# Output of a DFT surrogate for real and hypothetical materials

ML-r2SCAN, against HSE06's band edges predicts that a substitutional Na impurity at the S site in Li4S5Zn3 (I-4m2) has a depth of the defect's deepest level from the nearer band edge of 0.97 eV. ML-r2SCAN, against HSE06's band edges predicts that the S interstitial in B2Be3N6Sr3 (C2) has a depth of the defect's deepest level from the nearer band edge of 1.25 eV. ML-r2SCAN, against HSE06's band edges predicts that the P interstitial in monocalcium silicate (P21/c) has a depth of the defect's deepest level from the nearer band edge of 3.15 eV. ML-r2SCAN, against HSE06's band edges gives a substitutional K impurity at the Ra site in N6Ra5Si2 (P212121) a depth of the defect's deepest level from the nearer band edge of 0.52 eV.